Ba10Sc4Zn3In6Co2 in R3m by ML-DFT (r2SCAN) => minimum principal-axis bare plasma energy ħω_p,min 1.08 eV
CaSi3Te8 in R3m by ML-DFT (r2SCAN) => minimum principal-axis bare plasma energy ħω_p,min 0.96 eV